# Approximate values from a learned model for possibly hypothetical materials (not simulated directly)

We ran ML-r2SCAN on the (101) facet of Sr2AsBr [I4_1/amd] and found that its surface energy σ is 0.5 J m⁻².

We ran ML-r²SCAN+rVV10 with HSE06 band edges on rhombohedral KSmS2(10-14) contacted by cubic Cu3Au(100) (remark: this method failed a lab check; 4f levels left out) and found that its Schottky barrier to the conduction band is 0.6 eV.